Estimates for ideal, clean interfaces

With ML-estimated r²SCAN+rVV10, we obtain for rhombohedral MgCN2 (01-12) with a cubic Co2MnGa (100) overlayer (remark: this method failed a lab check: work of separation) a work of separation of 0.91 J m⁻².
With ML-estimated r²SCAN+rVV10, we obtain for P63/mmc C(0001) on P63/mmc Ti2AlN(0001) a work of separation of 2.11 J m⁻².
Calculations on Im-3m V(110) on I4/mmm NbPd3(001) with ML-estimated r²SCAN+rVV10 yield a work of separation of 5.02 J m⁻².
With ML-estimated r²SCAN+rVV10, we obtain for cubic PbS (100) with a hexagonal GdInO3 (10-10) overlayer a work of separation of 0.73 J m⁻².
Calculations on tetragonal BaS3 (101) with a rhombohedral RbHoS2 (0001) overlayer with ML-estimated r²SCAN+rVV10 yield a work of separation of 0.55 J m⁻².
With ML-estimated r²SCAN+rVV10, we obtain for ε-ZnO2H2 (010) with a tetragonal Mn2Au (110) overlayer (remark: this method failed a lab check: work of separation) a work of separation of 1.42 J m⁻².
Calculations on orthorhombic GeS (001) with a rhombohedral SrSn2As2 (0001) overlayer with ML-estimated r²SCAN+rVV10 (remark: this method failed a lab check: work of separation) yield a work of separation of 0.37 J m⁻².
Calculations on γ-Ni (100) with a body-centered cubic W (110) overlayer with ML-estimated r²SCAN+rVV10 yield a work of separation of 5.32 J m⁻².
Calculations on tetragonal NdOBr (001) with an α-Ti3AlC2 (0001) overlayer with ML-estimated r²SCAN+rVV10 (remark: this method failed a lab check: work of separation) yield a work of separation of 0.91 J m⁻².
Calculations on hexagonal Ti (10-11) with a rhombohedral MoB2 (10-14) overlayer with ML-estimated r²SCAN+rVV10 yield a work of separation of 5.55 J m⁻².
Calculations on tetragonal TbPO4 (110) with a rhombohedral LaCuO2 (01-12) overlayer with ML-estimated r²SCAN+rVV10 yield a work of separation of 0.88 J m⁻².
Calculations on hexagonal AlB2 (10-11) with a face-centered cubic Pb (100) overlayer with ML-estimated r²SCAN+rVV10 yield a work of separation of 1.04 J m⁻².
With ML-estimated r²SCAN+rVV10, we obtain for rhombohedral Ca2AsI (10-11) with a monoclinic Cu6Sn5 (110) overlayer (remark: this method failed a lab check: work of separation) a work of separation of 0.93 J m⁻².
With ML-estimated r²SCAN+rVV10, we obtain for rhombohedral Ni3Se2 (01-12) with a cubic ZrN (100) overlayer a work of separation of 1.17 J m⁻².
With ML-estimated r²SCAN+rVV10, we obtain for hexagonal Tb (10-11) with a CsCl-type TiRe (111) overlayer a work of separation of 3.83 J m⁻².
With ML-estimated r²SCAN+rVV10, we obtain for I-42m Cu2CdGeSe4(001) on Fm-3m PbS(110) a work of separation of 0.62 J m⁻².